Estimated by a model fitted to DFT

compound	functional	work of separation [J/m²]
antiperovskite Ti3InN(111)/fcc Cu(111) interface	ML-r2SCAN+rVV10	3.4